- hexagonal BaPtSb (space group No. 194), neutral barium vacancy (V_{Ba}), μ_Ba at the Ba-rich limit: ML-r2SCAN ΔEf 4.5 eV
- tetragonal ZrVSb (space group No. 129), neutral zirconium vacancy (Vac_{Zr}), μ_Zr at the Zr-rich limit: ML-PBEsol ΔEf 2.6 eV
- monoclinic KCdInSe3 (space group No. 9), neutral potassium vacancy (V_{K}), μ_K at the K-rich limit: ML-r2SCAN ΔEf 3.8 eV
- Mg3Fe2O5 (space group Fm-3m), neutral O vacancy, O-rich: ML-r²SCAN+U ΔEf 6.1 eV
- chalcopyrite-type CuPN2, neutral nitrogen vacancy (V_{N}), μ_N at the N-rich limit: ML-r2SCAN ΔEf 2.4 eV
- monoclinic ZnTa2(P2O7)3 (space group No. 14), neutral phosphorus vacancy (V_{P}), μ_P at the P-rich limit: ML-r2SCAN ΔEf 11.5 eV
- rhombohedral ordered Ga0.5In0.5O (space group No. 166), neutral gallium vacancy (V_{Ga}), μ_Ga at the Ga-rich limit: ML-r²SCAN+rVV10 ΔEf 3.7 eV
- orthorhombic KAgSe (space group No. 62), neutral silver vacancy (V_{Ag}), μ_Ag at the Ag-rich limit: ML-r²SCAN+rVV10 ΔEf 0.7 eV
- triclinic BaCa2La4Rh2S12 (space group No. 2), neutral sulfur vacancy (V_{S}), μ_S at the S-rich limit: ML-r2SCAN ΔEf 2.4 eV
- rhombohedral Mg12BeS13 (space group No. 146), neutral sulfur vacancy (V_{S}), μ_S at the S-rich limit: ML-r²SCAN+rVV10 ΔEf 4.7 eV
- orthorhombic In4Te3S2 (space group No. 58), neutral tellurium vacancy (V_{Te}), μ_Te at the Te-rich limit: ML-r²SCAN+rVV10 ΔEf 1.6 eV
- Er2SeS (space group P-1), neutral Er vacancy, Er-rich: ML-r2SCAN ΔEf 1.1 eV
- ScSbZrO6 (space group P42nm), neutral O vacancy, O-rich: ML-r2SCAN ΔEf 4.2 eV
- tetragonal MgCdSn2As4 (space group No. 82), neutral cadmium vacancy (V_{Cd}), μ_Cd at the Cd-rich limit: ML-r²SCAN+rVV10 ΔEf 2.7 eV
- cubic YMg (space group No. 221), neutral magnesium vacancy (V_{Mg}), μ_Mg at the Mg-rich limit: ML-r2SCAN ΔEf 1.5 eV
- trigonal Ra3CdNb2O9 (space group No. 164), neutral oxygen vacancy (V_{O}), μ_O at the O-rich limit: ML-r2SCAN ΔEf 5.1 eV
- ZnPd2 (space group Pnma), neutral Zn vacancy, Zn-rich: ML-r2SCAN ΔEf 2.3 eV
- Ca2Pd (space group P-62m), neutral Ca vacancy, Ca-rich: ML-r2SCAN ΔEf 1.4 eV
- tetragonal Ir3P (space group No. 82), neutral phosphorus vacancy (V_{P}), μ_P at the P-rich limit: ML-r2SCAN ΔEf 3.0 eV
- tetragonal ordered Mg0.5Zn0.5Se (space group No. 122), neutral zinc vacancy (V_{Zn}), μ_Zn at the Zn-rich limit: ML-r²SCAN+rVV10 ΔEf 4.3 eV
- rhombohedral ZnInAlO4 (space group No. 160), neutral oxygen vacancy (V_{O}), μ_O at the O-rich limit: ML-r2SCAN ΔEf 4.8 eV
- hexagonal Sr9B3Sb2Se9N (space group No. 194), neutral strontium vacancy (V_{Sr}), μ_Sr at the Sr-rich limit: ML-r2SCAN ΔEf 5.1 eV
- SrLaNdHfO6 (space group R3), neutral O vacancy, O-rich: ML-r2SCAN ΔEf 6.9 eV
- tetragonal LuTi4BiCN2 (space group No. 123), neutral nitrogen vacancy (V_{N}), μ_N at the N-rich limit: ML-r2SCAN ΔEf 4.1 eV
- hexagonal SrTiGe (space group No. 187), neutral strontium vacancy (V_{Sr}), μ_Sr at the Sr-rich limit: ML-r2SCAN ΔEf 1.9 eV
- cubic Hf3RuC4 (space group No. 221), neutral carbon vacancy (V_{C}), μ_C at the C-rich limit: ML-r2SCAN ΔEf 0.0 eV
- orthorhombic GaNb3O9 (space group No. 26), neutral oxygen vacancy (V_{O}), μ_O at the O-rich limit: ML-r²SCAN+U ΔEf 4.4 eV
- trigonal AlSiSe3 (space group No. 162), neutral selenium vacancy (V_{Se}), μ_Se at the Se-rich limit: ML-r²SCAN+rVV10 ΔEf 2.4 eV
- CoGa5(BO3)6 (space group P-3), neutral O vacancy, O-rich: ML-r2SCAN ΔEf 5.2 eV
- tetragonal GeBe2GaTe4 (space group No. 82), neutral germanium vacancy (V_{Ge}), μ_Ge at the Ge-rich limit: ML-r2SCAN ΔEf 0.0 eV
- TlCaIO6 (space group P-31c), neutral I vacancy, I-rich: ML-r²SCAN+U ΔEf 8.7 eV
- rhombohedral ordered Zr0.75Ti0.25C (space group No. 166), neutral titanium vacancy (V_{Ti}), μ_Ti at the Ti-rich limit: ML-r2SCAN ΔEf 7.3 eV